# A fitted model's guesses for known or invented materials (not simulated directly)

With ML-r2SCAN+rVV10 with HSE06 band edges, we obtain for the K3OI(100)/CaPtO3(110) interface a band offset VBM(film) − VBM(substrate) of -0.15 eV.
Calculations on the KMnF3(110)/MgRh2O4(110) interface with ML-r2SCAN+rVV10 with HSE06 band edges yield a band offset VBM(film) − VBM(substrate) of -1.07 eV.
With ML-r2SCAN+rVV10 with HSE06 band edges, we obtain for the KYS2(10-14)/BeSe(100) interface a band offset VBM(film) − VBM(substrate) of -1.15 eV.
With ML-r2SCAN+rVV10 with HSE06 band edges, we obtain for Pnma SrY2O4(001) on P-3m1 CaCd2Sb2(0001) a band offset VBM(film) − VBM(substrate) of -3.38 eV.
Calculations on the TaON(100)/Y3Al5O12(110) interface with ML-r2SCAN+rVV10 with HSE06 band edges yield a band offset VBM(film) − VBM(substrate) of 0.71 eV.
With ML-r2SCAN+rVV10 with HSE06 band edges, we obtain for the ZnSiN2(120)/ScAl3C3(0001) interface a band offset VBM(film) − VBM(substrate) of -2.87 eV.
With ML-r2SCAN+rVV10 with HSE06 band edges, we obtain for P-3m1 HfS2(0001) on P4/ncc Sr3SiO5(110) a band offset VBM(film) − VBM(substrate) of -0.48 eV.
With ML-r2SCAN+rVV10 with HSE06 band edges, we obtain for the NdN(100)/TiO2(100) (P42/mnm) interface (remark: 4f levels left out) a band offset VBM(film) − VBM(substrate) of 2.94 eV.
Calculations on Fm-3m PbS(100) on R-3 BaSnF6(01-12) with ML-r2SCAN+rVV10 with HSE06 band edges yield a band offset VBM(film) − VBM(substrate) of 6.38 eV.
Calculations on R-3m NaErS2(10-14) on Pa-3 MgTe2(100) with ML-r2SCAN+rVV10 with HSE06 band edges (remark: 4f levels left out) yield a band offset VBM(film) − VBM(substrate) of -0.85 eV.
Calculations on the InGaN2(100) [wurtzite (11-20)]/hexagonal MoTe2(0001) interface with ML-r2SCAN+rVV10 with HSE06 band edges yield a band offset VBM(film) − VBM(substrate) of -0.30 eV.
With ML-r2SCAN+rVV10 with HSE06 band edges, we obtain for the MgAl2Se4(0001)/Al4C3(0001) interface a band offset VBM(film) − VBM(substrate) of -0.83 eV.
With ML-r2SCAN+rVV10 with HSE06 band edges, we obtain for the ZnF2(100)/GaP(100) interface a band offset VBM(film) − VBM(substrate) of -4.24 eV.
With ML-r2SCAN+rVV10 with HSE06 band edges, we obtain for the MgAl2Se4(0001)/MgTe(10-10) interface a band offset VBM(film) − VBM(substrate) of 0.39 eV.
Calculations on the SiC(110) (F-43m)/HfSe2(0001) interface, coincidence cell 2 with ML-r2SCAN+rVV10 with HSE06 band edges yield a band offset VBM(film) − VBM(substrate) of -0.68 eV.
Calculations on the BaMgF4(010)/ScNbO4(110) interface with ML-r2SCAN+rVV10 with HSE06 band edges yield a band offset VBM(film) − VBM(substrate) of -2.62 eV.
With ML-r2SCAN+rVV10 with HSE06 band edges, we obtain for the PdSe2(001)/OsP2(110) interface a band offset VBM(film) − VBM(substrate) of 0.88 eV.
With ML-r2SCAN+rVV10 with HSE06 band edges, we obtain for the SrCl2(111)/Si2CN4(100) interface a band offset VBM(film) − VBM(substrate) of -1.07 eV.
Calculations on P63/mmc InGaO3(0001) on P212121 BaGeO3(001) with ML-r2SCAN+rVV10 with HSE06 band edges yield a band offset VBM(film) − VBM(substrate) of 0.10 eV.
Calculations on the InSb(110)/SrMg2Sb2(0001) interface with ML-r2SCAN+rVV10 with HSE06 band edges yield a band offset VBM(film) − VBM(substrate) of 0.21 eV.
Calculations on the BiOCl(001)/MgO(100) interface with ML-r2SCAN+rVV10 with HSE06 band edges yield a band offset VBM(film) − VBM(substrate) of -1.97 eV.
Calculations on P213 FeSi(110) on P63/mmc MoSe2(0001) with ML-r2SCAN+rVV10 with HSE06 band edges yield a band offset VBM(film) − VBM(substrate) of -0.01 eV.
Calculations on the BiGaO3(001)/cubic CdS(110) interface with ML-r2SCAN+rVV10 with HSE06 band edges yield a band offset VBM(film) − VBM(substrate) of -0.58 eV.
Calculations on the LiI(100)/MgSe2(100) interface with ML-r2SCAN+rVV10 with HSE06 band edges yield a band offset VBM(film) − VBM(substrate) of -0.75 eV.
With ML-r2SCAN+rVV10 with HSE06 band edges, we obtain for Fm-3m Cs2TeCl6(110) on P21/c Ag2SiS3(001) a band offset VBM(film) − VBM(substrate) of -1.43 eV.
Calculations on the Ag2ZnSnS4(110)/ZnO(11-20) interface with ML-r2SCAN+rVV10 with HSE06 band edges yield a band offset VBM(film) − VBM(substrate) of 1.08 eV.
Calculations on the RbTbSe2(0001)/Cr2O3(0001) interface, coincidence cell 2 with ML-r2SCAN+rVV10 with HSE06 band edges (remark: 4f levels left out) yield a band offset VBM(film) − VBM(substrate) of 2.51 eV.
With ML-r2SCAN+rVV10 with HSE06 band edges, we obtain for the MgF2(110)/SiO2(100) (I-42d) interface a band offset VBM(film) − VBM(substrate) of -1.16 eV.
With ML-r2SCAN+rVV10 with HSE06 band edges, we obtain for F-43m ZnTe(110) on C2/c BiO2(001), fit 2 a band offset VBM(film) − VBM(substrate) of 2.04 eV.
Calculations on the BaCu2Se2(100)/cubic CdSe(110) interface with ML-r2SCAN+rVV10 with HSE06 band edges yield a band offset VBM(film) − VBM(substrate) of 0.80 eV.
With ML-r2SCAN+rVV10 with HSE06 band edges, we obtain for the LiB3O5(100)/tetragonal HfO2(100) interface, coincidence cell 2 a band offset VBM(film) − VBM(substrate) of -1.02 eV.
With ML-r2SCAN+rVV10 with HSE06 band edges, we obtain for the BaO(100)/BaSnO3(100) interface a band offset VBM(film) − VBM(substrate) of 0.71 eV.